{"compound": "Ba5Ta24SiO66", "space_group": "P1", "method": "ML-PBEsol", "remark": "without LO-TO splitting", "top zone-centre optical mode [1/cm]": 986}
{"compound": "OsSb2Te", "space_group": "P21/c", "method": "ML-PBEsol", "bulk modulus [GPa]": 103}
{"compound": "In6C2Te3N", "space_group": "C2/m", "method": "ML-r2SCAN", "plasma energy [eV]": 3.2}
{"compound": "monolayer WSe2 on Ru(10-10)", "method": "ML-r²SCAN+rVV10", "unrelaxed W_sep [J/m^2]": 1.3}
{"compound": "interface of β-Al0.5In0.25Ga1.25O3 with β-Al1.25Ga0.75O3, pseudomorphic on β-Al0.5Ga1.5O3(001)", "method": "an ML model of a dielectric-dependent hybrid + spin-orbit coupling", "remark": "this method failed a lab check", "valence band offset (β-Al0.5In0.25Ga1.25O3 relative to β-Al1.25Ga0.75O3) [eV]": 0.3}
{"compound": "interface of Zn0.1875Cd0.8125Se with In0.4375Al0.5625As0.4375P0.5625, pseudomorphic on Zn0.125Cd0.875Se(001)", "method": "ML-HSE06 + spin-orbit coupling", "remark": "this method failed a lab check", "valence band offset (Zn0.1875Cd0.8125Se relative to In0.4375Al0.5625As0.4375P0.5625) [eV]": -0.5}
{"compound": "copper(II) sulfide (0001) on pentatitanium trisilicide (10-10)", "method": "ML-r²SCAN+rVV10", "remark": "this method failed a lab check", "ideal work of separation [J/m^2]": 4.2}
{"compound": "(110)-oriented K2PdGa2S5 surface", "space_group": "Cmcm", "method": "ML-r2SCAN", "valence band maximum below the vacuum level [eV]": 4.3}